{"formula": "monolayer ZrS3 on Al(111)", "xc": "ML-r²SCAN+rVV10 with HSE06 band edges", "remark": "this method failed a lab check", "φBn [eV]": 0.08}
{"formula": "MoSi2N4 monolayer/As(0001)", "xc": "ML-r²SCAN+rVV10 with HSE06 band edges", "remark": "this method failed a lab check", "φBn [eV]": 0.87}